Task: estimate the ML-r2SCAN+rVV10 result for Sc7MgLa2Ba14 (Pmm2).
Answer: formation energy from the elements 0.10 eV atom⁻¹

Task: estimate the ML-r2SCAN meta-GGA result for ZnRa4Si5O15 (R-3m).
Answer: shear modulus 33.9 GPa

Q: What does ML-r2SCAN+rVV10 give for monolayer BiOCl on Tl(0001)?
A: The unrelaxed separation energy per unit area is 0.33 J m-2.

Task: estimate the ML-r2SCAN+rVV10 result for Fd-3m C(100) on F-43m LiZnN(110) (remark: this method failed a lab check).
Answer: work of separation 3.20 J m-2

Task: estimate the ML model of the study of adsorption in HSE06 (starting from r2SCAN+rVV10's structures) result for a (110) slab of ZnCuKSiTe4 (Pc).
Answer: Ead of H using HSE06 0.85 eV

Q: What does ML-r2SCAN+D3 give for melt-quenched amorphous Ge13Se87 (remark: a learned potential made the glass)?
A: The predicted Eg (without band tails) is 1.71 eV.

Task: estimate the ML-r2SCAN+rVV10 with HSE06 band edges result for a NdGa2 (0001) (P6/mmm) contact on SrF2 (111) (Fm-3m) (remark: this method failed a lab check; 4f levels left out).
Answer: electron injection barrier 1.39 eV

Q: What does ML-r2SCAN with HSE06 band edges give for V on Na's site in NaInSb3As (Pnma) (remark: further charges may be stable)?
A: The (0/-1) acceptor level above the valence band is 0.65 eV.

Task: estimate the ML-r2SCAN meta-GGA result for Cu13TeSi3Se16 (P2_1/m).
Answer: predicted bandgap energy 0.00 eV

Task: estimate the ML-HSE06 hybrid DFT result for BaHfP2O8 (C2/c).
Answer: high-frequency dielectric constant 2.79

Task: estimate the ML-r2SCAN meta-GGA result for the (001) surface of NaCa6La5Tl2 (P21212).
Answer: surface energy γ 0.58 J m-2

Q: What does ML-r2SCAN meta-GGA give for W3Mo3Dy4O24 (P-1)?
A: The direction-averaged phonon thermal conductivity of the isotopically pure crystal at 300 K from the Boltzmann transport equation with r2SCAN is 1.14 W/mK.

Task: estimate the ML-r2SCAN+rVV10 with HSE06 band edges result for a KO (010) (Cmce)/Ag5SbS4 (010) (Cmc2_1) heterostructure.
Answer: valence-band edge of KO above that of Ag5SbS4 0.65 eV

Q: What does ML-r2SCAN meta-GGA give for amorphous Al2O3 covered by crystalline TiTaN2 (remark: a learned potential made the glass; this method failed a lab check)?
A: The WF_eff is 4.97 eV.

Task: estimate the ML-r2SCAN with HSE06's shift result for amorphous Sb37Bi32Al31 oxide (remark: a learned potential made the glass; this method failed a lab check).
Answer: predicted optical band gap (Tauc) 3.66 eV

Task: estimate the ML-r2SCAN with HSE06's shift result for melt-quenched amorphous 77.5WO3·15.6Bi2O3·6.9GeO2 (remark: a learned potential made the glass; this method failed a lab check).
Answer: predicted optical band gap (Tauc) 3.96 eV

Q: What does ML-HSE06 hybrid DFT give for Au incorporated on the Sr sublattice (Au_Sr) in SrSiO3 (R-3) (remark: further charges may be stable)?
A: The (+1/0) donor level above the valence band is 1.68 eV.

Q: What does ML-r2SCAN meta-GGA give for SnPd8Te2 (Cm)?
A: The predicted bandgap energy is 0.00 eV.

Q: What does ML-r2SCAN with HSE06's shift give for melt-quenched amorphous P5Te12Se83 (remark: a learned potential made the glass; this method failed a lab check)?
A: The predicted optical band gap (Tauc) is 1.18 eV.

Task: estimate the ML-r2SCAN+rVV10 result for C2H6N4S (P-1).
Answer: shear modulus 6.9 GPa

Task: estimate the ML-r2SCAN+rVV10, quasi-harmonic to first order result for PtBaSe3 (Pnma).
Answer: mean linear thermal expansion coefficient at 300 K from r2SCAN 12.1 10⁻⁶/K

Q: What does ML-HSE06 + SOC give for an InAsP (P content 87.5%)/Al0.75Ga0.25As0.5625Sb0.4375 heterostructure grown on InP(001) (remark: this method failed a lab check)?
A: The conduction-band edge of Al0.75Ga0.25As0.5625Sb0.4375 above that of InAs0.125P0.875 is 0.73 eV.

Task: estimate the ML-r2SCAN+U result for VAg2Br2F4 (Fmmm) (remark: without LO-TO splitting).
Answer: top zone-centre optical mode 581 cm-1

Q: What does ML-r2SCAN meta-GGA give for CeO2 (P-1)?
A: The predicted bandgap energy is 2.00 eV.